Machine-learning estimates, not calculations

We ran ML-estimated r²SCAN+rVV10 on Li(110) on WSi2(101) (molybdenum disilicide structure) (remark: this method has passed no lab check, and failed one on pairs that react) and found that its interface separation energy is 2.3 J/m^2. We ran ML-estimated r²SCAN+rVV10 on the AlB2-type ThNi2(0001)/NaCl-type holmium nitride (100) interface (remark: this method failed a lab check: work of separation) and found that its work of separation per unit area is 2.4 J/m^2.